Machine-learning estimates, not calculations

Formula & Functional & Remark & Work of separation [J/m²] \\
\hline
I4/mmm TiAl3(101) on R-3c Ga2O3(0001) & ML-r2SCAN+rVV10 & this method failed a lab check: work of separation & 2.27 \\
rhombohedral Sb (0001) on top of cubic PrMg (110) & ML-r2SCAN+rVV10 & - & 1.24 \\
TiO$_2$ (110) (P4$_2$/mnm) on top of orthorhombic P (010) & ML-r2SCAN+rVV10 & - & 0.28 \\
tetragonal Pt$_2$Si (100) on top of orthorhombic BaNb$_2$O$_6$ (021) & ML-r2SCAN+rVV10 & this method failed a lab check: work of separation & 0.74 \\
R-3m Sb2Te3(0001) on R-3 ZnTiO3(0001) & ML-r2SCAN+rVV10 & - & 0.43 \\
hexagonal NbSe$_2$ (0001) on top of cubic Rb$_2$SnCl$_6$ (100) & ML-r2SCAN+rVV10 & this method failed a lab check: work of separation & 0.18 \\
hexagonal Sm (0001) on top of tetragonal TiGa$_3$ (101) & ML-r2SCAN+rVV10 & - & 2.79 \\
cubic ScPd$_3$ (110) on top of hexagonal HfB$_2$ (11-20) & ML-r2SCAN+rVV10 & - & 4.09 \\
I-42d CuInS2(101) on Pnma SrGd2O4(001) & ML-r2SCAN+rVV10 & - & 0.76 \\
cubic ZnS (110) on top of orthorhombic Sr$_2$GeSe$_4$ (010) & ML-r2SCAN+rVV10 & - & 0.49 \\
cubic K$_2$O (110) on top of cubic CeO$_2$ (110) & ML-r2SCAN+rVV10 & - & 1.32 \\
tetragonal TiAl (001) on top of rhombohedral CuAlO$_2$ (11-20) & ML-r2SCAN+rVV10 & this method failed a lab check: work of separation & 2.53 \\